However they are worded, all statements below give machine-learned estimates of the named method's results, not calculations or measurements. Some random noise has been added.

In the case of a single Hf interstitial adjacent to the As-on-Si substitution in β-Si3N4, the defect-pair binding energy (all species neutral, positive for attraction) from surrogate HSE06 is about 1.7 eV.
Evaluating the neutral binding energy (referenced to the two isolated neutral defects, positive if pairing is favoured) for the 1NN complex of Sc occupying one N site with a single B interstitial in Si2N2O (Cmc21) with surrogate HSE06 gives 7.7 eV.
Surrogate HSE06 neutral complex binding energy for the 1NN complex of Co on the Mo sublattice with an added Cl atom on top of the layer in monolayer MoS2: 1.6 eV.
For the Zr(0001)/AlF3(11-20) (rhombohedral trifluoride structure) stack with C at a dose of 9.6e14 cm^-2 between the layers (remark: not checked against measurements), the surrogate r2SCAN relaxed separation energy per unit area is 1.34 J/m2.
Going by surrogate r2SCAN+rVV10, the relaxed separation work (lower of the values for leaving the impurity on the film or on the substrate) for Mo(110) deposited over an amount of Si equivalent to 0.20 ML on antifluorite-type Na2O(111) (remark: this method failed a lab check: a work of adhesion's change between two substrates) should be 1.30 J/m².
Checked the surrogate HSE06 pair stabilization energy (energy saved by combining two neutral defects into a neutral complex) for an extra Na atom on the monolayer in the first coordination shell of Ga occupying one Mo site in monolayer MoSe2 and got 1.53 eV.
Q: What is the surrogate HSE06 pairwise binding energy for one Ag atom in place of a host Mg atom and an extra vanadium atom between lattice sites in adjacent positions in the rock-salt MgO lattice (remark: all defects neutral)? A: about 5.8 eV.
The surrogate r2SCAN number for the bulk-to-interface segregation energy of the amorphous Sc0.6La0.4O1.5/Si(001) interface with S occupying one Si site (remark: an idealized interface; a learned potential made the glass) is -1.46 eV.
The surrogate r2SCAN prediction for the minimum segregation energy (interface minus semiconductor interior, at the most favourable site) of the O interstitial at the interface that Si(001) forms with NbN (remark: an idealized interface) is -1.12 eV.
The segregation energy per atom (most stable interface position minus a position inside the semiconductor) for a single B atom replacing Si at the TaRh3/SiGe(001) interface (remark: an idealized interface), according to surrogate r2SCAN, is -0.2 eV.
[surrogate HSE06] The pair binding energy (energy of the isolated neutral defects minus that of the neutral pair) for substitutional P on the O site adjacent to the B interstitial in Al2O3 (R-3c) is about 6.49 eV.
Using surrogate r2SCAN, we find that the relaxed separation work (lower of the values for leaving the impurity on the film or on the substrate) for Pd(111) on MgAl2O4(001) (spinel structure) with 0.81 ML of C where the two meet (remark: not checked against measurements) is about 0.2 J/m².
When one F atom in an interstitial position added to a vacant site bordered by two C in substitutional positions in Ge is treated with surrogate HSE06, the capture energy (drop in energy on adding one neutral interstitial to the neutral cluster) is about 2.2 eV.
The table lists the surrogate HSE06 defect-pair binding energy for one Al atom in place of a host Si atom and interstitial N in adjacent positions in the SiO2 lattice (remark: all defects neutral) as about 1.17 eV.
Result for Cd occupying one Ga site as a nearest neighbour of interstitial Sc in Ga2O3, surrogate HSE06 level, pair stabilization energy (energy saved by combining two neutral defects into a neutral complex): 4.11 eV.
Checked the surrogate HSE06 association energy (energy released on pairing, with all species neutral) for Pt at a site normally held by Ti and a vacant O site in adjacent positions in the SrTiO3 (I4/mcm) lattice and got about 3.52 eV.
